Values estimated by a neural network for real and hypothetical materials (not simulated directly)

| Formula | Symmetry | System | Theory | Result |
|---|---|---|---|---|
| La3AgAl (11-1) | C2/m | - | ML-r2SCAN | DFT-r2SCAN H2O adsorption energy -0.90 eV |
| ordered Ti0.5Hf0.5N (103) | P4/mmm | - | ML-RPBE | RPBE E_ad(COOH) -1.38 eV |
| ScIn5O4 (101) | P4/nmm | - | ML-r2SCAN | DFT-r2SCAN H2O adsorption energy -0.64 eV |
| Er2ZnCu2 (201) | P4/mbm | - | ML-r2SCAN | S adsorption energy (r2SCAN) -3.18 eV |
| V3Cr3Ga2 (101) | Pmm2 | - | an ML model of the study of adsorption in HSE06+D4 (starting from r2SCAN's structures) | oxygen adsorption energy E_ads at the HSE06-D4 level -2.51 eV |
| Hf4Th3MoN8 (001) | Pmmn | - | an ML model of the study of adsorption in HSE06+D4 (starting from r2SCAN+rVV10's structures) | oxygen adsorption energy E_ads at the HSE06-D4 level -1.56 eV |
| ScFeP | Pnma | (010) surface | ML-RPBE | RPBE adsorption energy of N -1.28 eV |
| Al4Ga4CN6O (10-2) | P-1 | - | ML-r2SCAN | H adsorption energy (r2SCAN) -0.70 eV |